# ML estimates for known or invented materials (not calculations)

We ran ML-r2SCAN on BaMgCuSb2 in I-4m2 and found that its 66 component of the elastic stiffness tensor in Voigt notation is 20.7 GPa.
We ran ML-r2SCAN on MgGe5 in I4/mcm and found that its 66 component of the elastic stiffness tensor in Voigt notation is 32.5 GPa.
We ran ML-r2SCAN on HfIn5H in P4/mmm and found that its 66 component of the elastic stiffness tensor in Voigt notation is 20.8 GPa.
When CaFeMoO4 in Pmc21 is calculated with ML-r2SCAN+U+rVV10, the 66 component of the elastic stiffness tensor in Voigt notation is 82.8 GPa.
We ran ML-r2SCAN on Ir9GaSi2 in P4/mmm and found that its 66 component of the elastic stiffness tensor in Voigt notation is 185.1 GPa.
When Ba2MgPd4Gd3 in P-4m2 is calculated with ML-r2SCAN, the 66 component of the elastic stiffness tensor in Voigt notation is 19.3 GPa.
We ran ML-r2SCAN on Y5MgCu4 in P4/mmm and found that its 66 component of the elastic stiffness tensor in Voigt notation is 34.3 GPa.
When Ti5Ru4Sn in P4/mmm is calculated with ML-r2SCAN, the 66 component of the elastic stiffness tensor in Voigt notation is 84.1 GPa.
When C16H10Cu3N7Sn3 in P1 is calculated with ML-r2SCAN+rVV10, the 66 component of the elastic stiffness tensor in Voigt notation is 9.9 GPa.
We ran ML-r2SCAN on PtMo5 in Cmmm and found that its 66 component of the elastic stiffness tensor in Voigt notation is 121.0 GPa.
When LaGeSi in Imma is calculated with ML-r2SCAN, the 66 component of the elastic stiffness tensor in Voigt notation is 29.7 GPa.
When ScHfTi2P4 in P2/m is calculated with ML-r2SCAN, the 66 component of the elastic stiffness tensor in Voigt notation is 90.9 GPa.